{"compound": "single-layer palladium disulfide on a copper(110) electrode", "method": "ML-r2SCAN+rVV10", "unrelaxed work of separation [J/m²]": 1.3}